Estimated by a model fitted to DFT

Y(0001)/HfN(110) by estimated r2SCAN+rVV10 (remark: this method has passed no lab check, and failed one on pairs that react) -> work of separation 3.56 J/m2
cubic DyH2(110) on top of ferroelectric orthorhombic HfO2(100) by estimated r2SCAN+rVV10 (remark: this method failed a lab check: work of separation) -> work of separation 1.55 J/m2
Fm-3m CoSi2(111) on F-43m GaN(111)A by estimated r2SCAN+rVV10 (remark: this method failed a lab check: work of separation) -> work of separation 2.67 J/m2
Fm-3m LiBr(100) on Cmcm InPO4(011) by estimated r2SCAN+rVV10 -> work of separation 0.82 J/m2
Hf(0001)/Si-terminated Mo3Si(110) by estimated r2SCAN+rVV10 (remark: this method has passed no lab check, and failed one on pairs that react) -> work of separation 4.08 J/m2
CrB-type NiB(010) on top of cubic HfO2(110) by estimated r2SCAN+rVV10 (remark: this method failed a lab check: work of separation) -> work of separation 0.98 J/m2
CuPd(110)/Sn-terminated SrSnO3(010) by estimated r2SCAN+rVV10 (remark: this method failed a lab check: a work of adhesion's change between two substrates) -> work of separation 1.76 J/m2
orthorhombic W2C(101) on top of orthorhombic Pd3S(110) by estimated r2SCAN+rVV10 -> work of separation 4.28 J/m2